Rough figures, taken from calculations and perturbed at random

[approximate HSE06] monoclinic hafnium dioxide (P2₁/c), Lu substituting for Hf next to La substituting for Hf (remark: the host may rearrange around La_Hf–Lu_Hf(+2); the host may rearrange around La_Hf(+1)): binding energy (positive if they attract) (La_Hf(+1) + Lu_Hf(+1) → La_Hf–Lu_Hf(+2)) = 1.08 eV
[approximate HSE06] HfSiO₄ (hafnium orthosilicate) (I4₁/amd), Y substituting for Hf next to Ti substituting for Hf: binding energy (positive if they attract) (between neutral defects) = 0.06 eV
[approximate HSE06] GaN (gallium(III) nitride), P substituting for N next to C substituting for N: binding energy (positive if they attract) (between neutral defects) = 0.4 eV
[approximate HSE06] monoclinic gallia, oxygen–gallium divacancy (remark: v_Ga–v_O can rearrange into a lower defect; v_Ga can rearrange into a lower defect): binding energy (positive if they attract) (between neutral defects) = 5.31 eV
[approximate HSE06] 3C-carborundum (F4̄3m), Si vacancy next to Al substituting for Si (remark: Al_Si–v_Si can rearrange into a lower defect; v_Si can rearrange into a lower defect): binding energy (positive if they attract) (Al_Si(-1) + v_Si(-1) → Al_Si–v_Si(-2)) = -0.38 eV
[approximate HSE06] alpha-aluminium oxide, Mg substituting for Al next to Ge substituting for Al: binding energy (positive if they attract) (Ge_Al(+1) + Mg_Al(0) → Ge_Al–Mg_Al(+1)) = -0.29 eV
[approximate HSE06] ZnTe (zinc telluride), H at an interstitial site next to N substituting for Te (remark: the host may rearrange around N_Te–H_i(-2)): binding energy (positive if they attract) (N_Te(-1) + H_i(-1) → N_Te–H_i(-2)) = 0.63 eV
[approximate HSE06] alpha-quartz germanium oxide (P3₁21), O vacancy next to N substituting for O (remark: N_O–v_O(0) has rearranged away from the named sites): binding energy (positive if they attract) (between neutral defects) = 1.71 eV
[approximate HSE06] GaP (gallium(III) phosphide), H at an interstitial site next to Si substituting for Ga: binding energy (positive if they attract) (between neutral defects) = 2.25 eV
[approximate HSE06] MgO (magnesia), Ti substituting for Mg next to B substituting for Mg (remark: B_Mg–Ti_Mg can rearrange into a lower defect): binding energy (positive if they attract) (B_Mg(-1) + Ti_Mg(0) → B_Mg–Ti_Mg(-1)) = 0.78 eV
[approximate HSE06] monoclinic ZrO2 (P21/c), F on O's site next to Hf on Zr's site: binding energy (positive if they attract) (Fermi level at the conduction band's bottom) = 0.23 eV
[approximate HSE06] hexagonal lanthanum(III) oxide (P3̄m1), O vacancy next to Y substituting for La: binding energy (positive if they attract) (Y_La(0) + v_O(-2) → Y_La–v_O(-2)) = -0.02 eV
[approximate HSE06] ZnO (zinc(II) oxide), S substituting for O next to Al substituting for Zn: binding energy (positive if they attract) (Fermi level at mid-gap) = -0.51 eV
[approximate HSE06] wurtzite AlN (P63mc), B on Al's site next to Li on Al's site (remark: the host may rearrange around B_Al–Li_Al(+2)): binding energy (positive if they attract) (B_Al(+1) + Li_Al(+1) → B_Al–Li_Al(+2)) = 0.1 eV
[approximate HSE06] alpha-quartz silicon dioxide (P3₂21), Hf substituting for Si next to Al substituting for Si: binding energy (positive if they attract) (Al_Si(0) + Hf_Si(0) → Al_Si–Hf_Si(0)) = -0.38 eV
[approximate HSE06] h-BN (P63/mmc), C on N's site next to Mg on B's site (remark: C_N–Mg_B(-2) has rearranged away from the named sites): binding energy (positive if they attract) (C_N(-1) + Mg_B(-1) → C_N–Mg_B(-2)) = 0.28 eV
[approximate HSE06] zinc-blende GaAs (F-43m), In on Ga's site next to a vacancy of As (remark: v_As can rearrange into a lower defect): binding energy (positive if they attract) (In_Ga(0) + v_As(+1) → In_Ga–v_As(+1)) = 0.71 eV
[approximate HSE06] C (carbon) (Fd3̄m), substitutional S dopant next to a substitutional Be dopant: binding energy (positive if they attract) (Fermi level at mid-gap) = 5.65 eV
[approximate HSE06] wurtzite beryllia, F substituting for O next to F substituting for O: binding energy (positive if they attract) (F_O(+1) + F_O(+1) → F_O–F_O(+2)) = -1.09 eV
[approximate HSE06] cubic indium sesquioxide, O interstitial next to an O interstitial: binding energy (positive if they attract) (Fermi level at the host's own trapped hole's level) = -0.97 eV
[approximate HSE06] Si (elemental silicon), H at an interstitial site next to a substitutional C dopant: binding energy (positive if they attract) (C_Si(0) + H_i(0) → C_Si–H_i(0)) = 1.04 eV
[approximate HSE06] diamond-cubic Ge (Fd-3m), C on Ge's site next to Si on Ge's site: binding energy (positive if they attract) (Fermi level at mid-gap) = -0.03 eV
[approximate HSE06] anatase (titania), N substituting for O next to Al substituting for Ti: binding energy (positive if they attract) (Al_Ti(-1) + N_O(+2) → Al_Ti–N_O(+1)) = 0.71 eV
[approximate HSE06] CdTe (cadmium(II) telluride), Cd vacancy next to P substituting for Te (remark: P_Te–v_Cd can rearrange into a lower defect): binding energy (positive if they attract) (P_Te(-1) + v_Cd(-1) → P_Te–v_Cd(-2)) = 0 eV